{"compound": "bcc Li(110)/hexagonal BN(0001), fit 2", "method": "ML-r2SCAN+rVV10 with HSE06 band edges", "remark": "this method failed a lab check", "electron barrier [eV]": 1.1}